ML estimates for possibly hypothetical materials (not first-principles results):

| crystal | functional | remark | p-type Schottky barrier height [eV] |
|---|---|---|---|
| Imm2 Cu2GeTe3(121) on P63mc AlN(10-10) | ML-r2SCAN+rVV10 with HSE06 band edges | this method failed a lab check | 2.7 |
| body-centered cubic Nb(100) contact on cubic SrCl2(110) | ML-r2SCAN+rVV10 with HSE06 band edges | this method failed a lab check | 5.2 |
| body-centered cubic Ta(110) contact on tetragonal BaWO4(101) | ML-r2SCAN+rVV10 with HSE06 band edges | this method failed a lab check | 5.2 |
| cubic ZrIr3(100) contact on NaCl-type TbN(100) | ML-r2SCAN+rVV10 with HSE06 band edges | this method failed a lab check; 4f levels left out | 0.8 |
| cubic HfN(100) contact on orthorhombic perovskite YScO3(100) | ML-r2SCAN+rVV10 with HSE06 band edges | this method failed a lab check | 4.7 |
| hexagonal NbSe2(0001) contact on high-temperature hexagonal BaAl2O4(0001) | ML-r2SCAN+rVV10 with HSE06 band edges | this method failed a lab check | 1.5 |
| tetragonal TaO2(110) contact on rhombohedral AlF3(10-11) | ML-r2SCAN+rVV10 with HSE06 band edges | this method failed a lab check | 7.5 |
| rhombohedral Zr3O(0001) contact on rock-salt SrPo(100) | ML-r2SCAN+rVV10 with HSE06 band edges | this method failed a lab check | 1.5 |
| I4/mcm Ir3Si(001) on I-42m Cu2ZnGeS4(001) | ML-r2SCAN+rVV10 with HSE06 band edges | this method failed a lab check | 0.8 |
| Fd-3m YNi2(110) on P-4m2 Si3Ge(112) [diamond structure (110)] | ML-r2SCAN+rVV10 with HSE06 band edges | this method failed a lab check | 0.4 |
| face-centered cubic Au(111) contact on α-CaF2(111), coincidence cell 2 | ML-r2SCAN+rVV10 with HSE06 band edges | this method failed a lab check | 4.9 |
| I4/mmm MoSi2(001) on P-4m2 AlInP2(100) [zincblende (110)] | ML-r2SCAN+rVV10 with HSE06 band edges | this method failed a lab check | 1.1 |
| cubic Nb3Pt(100) contact on cubic YNiBi(100) | ML-r2SCAN+rVV10 with HSE06 band edges | this method failed a lab check | 0.0 |
| tetragonal Nb3Si2(110) contact on GaGeSe(0001) (R-3m) | ML-r2SCAN+rVV10 with HSE06 band edges | this method failed a lab check | 0.4 |
| trigonal Ag2F(01-11) contact on monoclinic Y2MoO6(110) | ML-r2SCAN+rVV10 with HSE06 band edges | this method failed a lab check | 2.5 |
| hexagonal Mo2GaC(0001) contact on orthorhombic AlGaN2(100) [wurtzite (11-20)] | ML-r2SCAN+rVV10 with HSE06 band edges | this method failed a lab check | 2.7 |
| α-Co2Si(001) contact on tetragonal Sr4As2O(001) | ML-r2SCAN+rVV10 with HSE06 band edges | this method failed a lab check | 1.3 |
| P63/mmc Sr(0001) on Fm-3m NaCl(100) | ML-r2SCAN+rVV10 with HSE06 band edges | this method failed a lab check | 5.9 |
| face-centered cubic Au(100) contact on orthorhombic antiperovskite Ba3GeO(010) | ML-r2SCAN+rVV10 with HSE06 band edges | this method failed a lab check | -0.2 |
| 3C-Ag(111) contact on tetragonal TeO2(110) | ML-r2SCAN+rVV10 with HSE06 band edges | this method failed a lab check | 2.3 |
| TaN(10-10) (P-6m2) contact on tetragonal BiOF(001) | ML-r2SCAN+rVV10 with HSE06 band edges | this method failed a lab check | 3.1 |
| Pm-3m FeRh(100) on Pmc21 ScAlN2(100) [wurtzite (11-20)] | ML-r2SCAN+rVV10 with HSE06 band edges | this method failed a lab check | 2.1 |
| hexagonal Cr2AlC(0001) contact on orthorhombic As2SO6(001) | ML-r2SCAN+rVV10 with HSE06 band edges | this method failed a lab check | 2.8 |
| cubic PtAl(100) contact on rhombohedral Al2O3(01-12) | ML-r2SCAN+rVV10 with HSE06 band edges | this method failed a lab check | 4.3 |
| tetragonal NbRu(101) contact on orthorhombic SrCO3(001) | ML-r2SCAN+rVV10 with HSE06 band edges | this method failed a lab check | 5.0 |
| Imm2 Cu2GeTe3(101) on Fm-3m Li2S(111) | ML-r2SCAN+rVV10 with HSE06 band edges | this method failed a lab check | 1.6 |
| hexagonal Nb2AlC(0001) contact on rhombohedral NiBr2(0001) | ML-r2SCAN+rVV10 with HSE06 band edges | this method failed a lab check | 2.2 |
| P63/mmc Hf(0001) on Cmce FeSi2(110) | ML-r2SCAN+rVV10 with HSE06 band edges | this method failed a lab check | 0.5 |
| Fm-3m ZrC(100) on P-3m1 La2O2S(0001), fit 2 | ML-r2SCAN+rVV10 with HSE06 band edges | this method failed a lab check | 2.4 |
| C2/m TaAs2(10-1) on P63mc AlN(11-20) | ML-r2SCAN+rVV10 with HSE06 band edges | this method failed a lab check | 2.8 |
| face-centered cubic Pb(111) contact on rhombohedral In6WO12(0001) | ML-r2SCAN+rVV10 with HSE06 band edges | this method failed a lab check | 3.7 |
| hexagonal YSi2(10-11) contact on monoclinic Li3TaO4(001) | ML-r2SCAN+rVV10 with HSE06 band edges | this method failed a lab check | 4.5 |